Estimates for ideal, clean interfaces

Calculations on the cubic ScS(100)/tetragonal CaMoO₄(101) interface with ML-r2SCAN+rVV10 (remark: this method failed a lab check: work of separation) yield a work of separation per unit area of 0.83 J/m^2.